According to ML-DFT-r2SCAN, HgIn2S4 (space group I-4, no. 82) has a zero-point vibrational energy (ZPVE) of 33.6 meV per atom.
At the ML-DFT-r2SCAN level, ordered Cd0.5Mg0.5O (space group I-42d, no. 122) shows a zero-point vibrational energy (ZPVE) of 61.8 meV per atom.
At the ML-DFT-r2SCAN level, Na2PbO3 (space group Cmcm, no. 63) shows a zero-point vibrational energy (ZPVE) of 50.4 meV per atom.
At the ML-r2SCAN+rVV10 level, Li6MoH2RuO8 (space group Cc, no. 9) shows a zero-point vibrational energy (ZPVE) of 96 meV per atom.
At the ML-DFT-r2SCAN level, InAlO4 (space group P21/c) shows a zero-point vibrational energy (ZPVE) of 78 meV per atom.
According to ML-DFT-r2SCAN, Y2CSe (space group R-3m, no. 166) has a zero-point vibrational energy (ZPVE) of 39.9 meV per atom.
At the ML-DFT-r2SCAN level, ThB2C2 (space group P21212, no. 18) shows a zero-point vibrational energy (ZPVE) of 104 meV per atom.
According to ML-DFT-r2SCAN, SrPtO3 (space group C2/m, no. 12) has a zero-point vibrational energy (ZPVE) of 64.3 meV per atom.
According to ML-r2SCAN+rVV10, YCuTe2 (space group P21/c, no. 14) has a zero-point vibrational energy (ZPVE) of 21.3 meV per atom.
According to ML-r2SCAN+U, GeLiO(PO4) (space group P21/c, no. 14) has a zero-point vibrational energy (ZPVE) of 92 meV per atom.
According to ML-r2SCAN+U, SiVO4 (space group Cc) has a zero-point vibrational energy (ZPVE) of 91 meV per atom.
According to ML-DFT-r2SCAN, K2BaNb2O7 (space group I4/mmm, no. 139) has a zero-point vibrational energy (ZPVE) of 55.0 meV per atom.
At the ML-DFT-r2SCAN level, CaTeO3 (space group Pnma, no. 62) shows a zero-point vibrational energy (ZPVE) of 58.7 meV per atom.
According to ML-DFT-r2SCAN, LiCaVO4 (space group I-4, no. 82) has a zero-point vibrational energy (ZPVE) of 72.9 meV per atom.
At the ML-DFT-r2SCAN level, FeRuP4 (space group P2/m, no. 10) shows a zero-point vibrational energy (ZPVE) of 59.4 meV per atom.
According to ML-r2SCAN+rVV10, Na3TaS2Po2 (space group Cmm2, no. 35) has a zero-point vibrational energy (ZPVE) of 27.8 meV per atom.
According to ML-r2SCAN+rVV10, Ag2Te2O5 (space group P21/c, no. 14) has a zero-point vibrational energy (ZPVE) of 50.6 meV per atom.
At the ML-DFT-r2SCAN level, Ca2Zn2SeSO2 (space group P-1, no. 2) shows a zero-point vibrational energy (ZPVE) of 44.2 meV per atom.
At the ML-r2SCAN+U level, ErCr3(BO3)4 (space group R32, no. 155) shows a zero-point vibrational energy (ZPVE) of 103 meV per atom.
According to ML-DFT-r2SCAN, Ra(OH)Br (space group Pnma, no. 62) has a zero-point vibrational energy (ZPVE) of 90 meV per atom.
At the ML-DFT-r2SCAN level, TiIrP (space group P-62m, no. 189) shows a zero-point vibrational energy (ZPVE) of 42.0 meV per atom.
According to ML-r2SCAN+rVV10, ScYTe3 (space group Cmcm) has a zero-point vibrational energy (ZPVE) of 22.2 meV per atom.
At the ML-DFT-r2SCAN level, Sc4CoRu (space group P4/mmm, no. 123) shows a zero-point vibrational energy (ZPVE) of 33.1 meV per atom.
According to ML-DFT-r2SCAN, NbFeSb (space group F-43m) has a zero-point vibrational energy (ZPVE) of 38.0 meV per atom.
According to ML-DFT-r2SCAN, In2SnS4 (space group Fd-3m, no. 227) has a zero-point vibrational energy (ZPVE) of 30.6 meV per atom.
According to ML-r2SCAN+U, Na2UO2(AsO3) (space group Cmcm, no. 63) has a zero-point vibrational energy (ZPVE) of 55.9 meV per atom.
According to ML-DFT-r2SCAN, Sr3Sb6O6N8 (space group P-3, no. 147) has a zero-point vibrational energy (ZPVE) of 66.9 meV per atom.
According to ML-DFT-r2SCAN, YNiGd4 (space group Cmcm) has a zero-point vibrational energy (ZPVE) of 17.1 meV per atom.
According to ML-r2SCAN+U, NiAu2F8 (space group C2, no. 5) has a zero-point vibrational energy (ZPVE) of 52.5 meV per atom.
At the ML-r2SCAN+rVV10 level, ScIn17N18 (space group R3m, no. 160) shows a zero-point vibrational energy (ZPVE) of 62.4 meV per atom.
At the ML-DFT-r2SCAN level, Ba2NaMn(CAs)6 (space group P21/c, no. 14) shows a zero-point vibrational energy (ZPVE) of 62.8 meV per atom.
At the ML-r2SCAN+U+rVV10 level, In2MnF5 (space group P1, no. 1) shows a zero-point vibrational energy (ZPVE) of 37.6 meV per atom.